ZrSi2O6 (space group C2/c) / ML-DFT-r2SCAN / electronic permittivity: 2.97